Note: every value here is a machine-learned estimate of the named method's result; none was calculated or measured. Some random noise has been added.

Result for TiN(001) on Mo2C(111) with S at 1/3 monolayer coverage trapped beneath the film (remark: this method has passed no lab check, and failed one on pairs that react), estimated r2SCAN+rVV10 level, work of separation (relaxed separated slabs minus the joined interface, per unit area, with the impurity on its preferred side): 1.3 J/m².
Within estimated hybrid DFT (HSE06), the binding energy (positive if they attract) (between neutral defects) for the vacancy-manganese pair (V$_{\mathrm{Sr}}$–Mn$_{\mathrm{Sr}}$) in tetragonal strontium titanate comes to 2.6 eV.
For one C atom in an interstitial position attached to a single S3V defect in diamond-cubic Ge (Fd-3m), the interstitial detachment energy (cost of moving the added interstitial far from the cluster, all species neutral) expected from estimated hybrid DFT (HSE06) is 1.0 eV.
Q: What is the estimated hybrid DFT (HSE06) binding energy (positive if they attract) (between neutral defects) for the O–Mo complex (O_Ge–Mo_i) in Ge? A: 2.50 eV.
Going by estimated DFT (r2SCAN), the best-site segregation energy for one S atom in place of a host Si atom in the interfacial region of Ir2Si (Co2Si type)/SiGe(001) (remark: an idealized interface) should be -1.62 eV.
[estimated r2SCAN+rVV10] The work of separation (relaxed separated slabs minus the joined interface, per unit area, with the impurity on its preferred side) for the interface between Nb(110) and PtCoO2(01-12) containing an amount of Si equivalent to 0.83 ML (remark: this method has passed no lab check, and failed one on pairs that react) is about 2.67 J/m².
According to estimated r2SCAN+rVV10, the work of separation (relaxed separated slabs minus the joined interface, per unit area, with the impurity on its preferred side) for Cu(001)/TaSi2(0001) with 7.6 atoms of H per square nanometre between film and substrate (remark: this method has passed no lab check, and failed one on pairs that react) equals 2.6 J/m².
When the Ru(0001)/CdF2(111) interface after the addition of Cr at 6.9 atoms per nm² (remark: this method failed a lab check: a work of adhesion's change between two substrates) is treated with estimated r2SCAN+rVV10, the separation energy per unit area (after relaxation, impurity kept on the side that minimizes the energy) is 1.9 J/m².
We report the estimated hybrid DFT (HSE06) pair binding energy (energy cost of separating the pair) for neutral pair from neutral constituents for the Re(Sc)–Cl(O) complex in cubic scandium(III) oxide (Ia-3) as 0.2 eV.
For the Ni(111)/RuO2(110) junction incorporating Mg at a dose of 3.8e14 cm^-2 (remark: not checked against measurements), we find the estimated DFT (r2SCAN) separation energy per unit area (after relaxation, impurity kept on the side that minimizes the energy) to be 1.52 J/m².
Within the estimated hybrid DFT (HSE06) approximation, the pair binding energy for neutral defects (positive if bound) for a complex of a F self-interstitial and a Ca vacancy (F(i)–V(Ca)) in fluorite calcium fluoride takes the value 2.2 eV.
The short answer is that the estimated DFT (r2SCAN) relaxed work of separation (cost per unit area of detaching the film, with the impurity on the more favourable face) for CuAu(101)/MoO2(-101) with C at 0.44 monolayer coverage between film and substrate (remark: not checked against measurements) is about 0.49 J/m².
Turning to a vacancy–Si defect pair (V_O–Si_Al) in rhombohedral LaAlO₃ (R3̄c, rhombohedral), the estimated hybrid DFT (HSE06) complex binding energy (> 0 is attractive) for neutral pair from neutral constituents amounts to -0.19 eV.
In this work, the binding energy (positive if they attract) (between neutral defects) for the tungsten–zirconium complex (W_Ge–Zrᵢ) in Ge (germanium) at the estimated hybrid DFT (HSE06) level is 2.11 eV.
